# Output of a DFT surrogate for real and hypothetical materials

formula & symmetry & system & method & remark & result \\
\hline
orthorhombic calcium aluminum antimonide Ca3AlSb3 & Pnma & aluminum self-interstitial & ML-r2SCAN with HSE06 band edges & further charges may be stable & transition level above valence band (+1/0) 0.71 eV \\
triclinic Ce(H2PO2)3·H2O & P-1 & chlorine-for-oxygen substitution & ML-HSE06 & further charges may be stable & transition level above valence band (+1/0) 1.99 eV \\
Fm-3m Ag(111) on I4/mmm Ba3In2O6(001) & - & - & ML-r2SCAN+rVV10 with HSE06 band edges & this method failed a lab check & electron barrier -0.03 eV \\
KNbO3/BiAl0.25Sc0.75O3 heterojunction, coherently strained to (001)-oriented GdScO3 & - & - & an ML model of a dielectric-dependent hybrid+SOC & this method failed a lab check & electron barrier from the first layer into the second 1.24 eV \\
tetragonal GaSc14Sb2Se8S3 & P4/mmm & - & ML-r2SCAN & - & shear modulus 52 GPa \\
GaAs0.6875Sb0.3125/Hg0.0625Zn0.9375Se heterojunction, coherently strained to (001)-oriented In0.75Ga0.25As & - & - & ML-HSE06+SOC & this method failed a lab check & hole barrier from the first layer into the second 0.96 eV \\
trigonal Li3As2Te & P-3m1 & - & ML-r2SCAN & - & formation energy -0.66 eV/atom \\
monoclinic calcium gallium vanadium oxide Ca2GaVO6 & P21/c & - & ML-r2SCAN & - & electron effective mass 2.40 m_e \\
AlPOx glass (Al:P = 65:35) & - & - & ML-r2SCAN+rVV10 & a learned potential made the glass & Young's modulus 95 GPa \\
cubic gadolinium vanadium oxide Gd2V2O7 & Fd-3m & - & ML-r2SCAN & - & shear modulus 93 GPa \\
triclinic chromium molybdenum oxide CrMo3O12 & P1 & - & ML-r2SCAN & - & hole mass 5.4 m_e \\
trigonal Zr6Hf2Ge4As9P3(2-1-13) slab & P31m & - & ML-r2SCAN & - & adsorption energy of H by r2SCAN -0.42 eV \\
monoclinic Bi5InO18N4F2 & P2 & - & ML-r2SCAN & - & electron effective mass 2.8 m_e \\
monoclinic InB3As20 & Cc & - & ML-r2SCAN+rVV10 & - & bulk modulus 36.7 GPa \\
B20 SnRh(100) slab & - & - & ML-r2SCAN & - & surface energy 1.07 J/m2 \\
single-layer PtTe2 on an Os (10-10) electrode & - & - & ML-r2SCAN+rVV10 with HSE06 band edges & this method failed a lab check & electron barrier 1.11 eV \\
monoclinic ScY2Rb3Se3S3(110) slab & C2/m & from the bulk band edges & ML-HSE06 & - & ionization potential 4.72 eV \\
non-crystalline Sr–Ge (68 at.% Sr and 32 at.% Ge) & - & - & ML-r2SCAN with HSE06's shift & a learned potential made the glass; this method failed a lab check & predicted Tauc gap 1.63 eV \\
Mo (100)/cubic C (100) & - & - & ML-r2SCAN+rVV10 & this method failed a lab check & work of separation 5.47 J/m² \\
tetragonal Ca2SiZn3Ga4 & P-4m2 & - & ML-r2SCAN & - & formation energy -0.37 eV/atom \\
amorphous La53In40Sn7 oxide & - & - & ML-r2SCAN+rVV10 & a learned potential made the glass & density 6.45 g/cm³ \\
NiAl (110) on top of ZnGa2O4 (001) (spinel type) & - & - & ML-r2SCAN+rVV10 & this method failed a lab check & work of separation 1.34 J/m² \\
tetragonal copper indium disulfide & I-42d & hydrogen at an interstitial site & ML-HSE06 & further charges may be stable & transition level above valence band (+1/0) 1.16 eV \\
Cr5B2 & P4/mbm & - & ML-r2SCAN & - & resistivity at 300 K 62 μΩ cm \\